Properties predicted by machine learning for known or invented materials (not simulated directly)

With ML-r2SCAN, we obtain for hexagonal PtInCu [No. 191] a predicted band gap of 0.0 eV.
With ML-r2SCAN, we obtain for tetragonal SnNbMn [No. 107] a predicted band gap of 0.0 eV.
With ML-r2SCAN, we obtain for triclinic Sc$_7$AuS$_5$ [No. 2] a predicted band gap of 0.0 eV.
Calculations on BaAu2AlSn [P4/nmm] with ML-r2SCAN yield a predicted band gap of 0.0 eV.
Calculations on rhombohedral Ba$_3$InRhO$_6$ [No. 167] with ML-r2SCAN yield a predicted band gap of 2.1 eV.
With ML-r2SCAN, we obtain for hexagonal Ti$_2$Ni$_3$Zn [No. 194] a predicted band gap of 0.0 eV.
Calculations on monoclinic PbY$_2$Si$_2$Se$_8$ [No. 9] with ML-r2SCAN+rVV10 yield a predicted band gap of 2.2 eV.
With ML-r2SCAN+rVV10, we obtain for triclinic C$_{20}$H$_{17}$Te$_5$P$_2$O$_2$ [No. 1] a predicted band gap of 0.4 eV.
With ML-r2SCAN, we obtain for LaLuRh2Cu4 [I4/mcm] a predicted band gap of 0.0 eV.
With ML-r2SCAN, we obtain for triclinic Y$_2$Mg$_4$Sc$_3$Ag$_6$ [No. 2] a predicted band gap of 0.0 eV.
Calculations on orthorhombic KCs$_3$Ni$_8$Co$_4$O$_{16}$ [No. 65] with ML-r2SCAN+U+rVV10 yield a predicted band gap of 1.5 eV.
With ML-r2SCAN, we obtain for tetragonal MgZr$_2$Sn [No. 139] a predicted band gap of 0.0 eV.
With ML-r2SCAN, we obtain for rhombohedral Ti$_3$Zn$_6$Ir$_5$Pt$_{10}$ [No. 160] a predicted band gap of 0.0 eV.
With ML-r2SCAN+rVV10, we obtain for monoclinic Ag$_2$Bi$_2$O$_3$ [No. 6] a predicted band gap of 0.0 eV.
Calculations on tetragonal Cs$_2$MoBrCl$_5$ [No. 107] with ML-r2SCAN+U+rVV10 yield a predicted band gap of 1.2 eV.
With ML-r2SCANh, we obtain for CsRb(BH4)2 [R-3m] a predicted band gap of 7.0 eV.